Estimates for ideal, clean interfaces

ML-predicted r²SCAN+rVV10 run on hexagonal scandium monotelluride (10-10) on top of cubic lithium sulfide (111) (remark: this method failed a lab check: work of separation) finished: work of separation = 0.18 J m-2
ML-predicted r²SCAN+rVV10 run on Pm-3m HoTl(110) on P63/mmc MgMoN2(0001) (remark: this method failed a lab check: work of separation) finished: work of separation = 2.5 J m-2
ML-predicted r²SCAN+rVV10 run on tetragonal Cu2CdSiTe4(110) on top of cubic TiPtGe(110) finished: work of separation = 1.75 J m-2
ML-predicted r²SCAN+rVV10 run on Pm-3n Nb3Ge(100) on P63/mmc Mg(10-10) finished: work of separation = 2.47 J m-2